# Neural-network predictions for possibly hypothetical materials

Task: estimate the ML-r²SCAN with HSE06 band edges result for interstitial copper in CdCu2P8 (P21/c) (remark: further charges may be stable).
Answer: transition level ε(0/1+) measured from the VBM 1.25 eV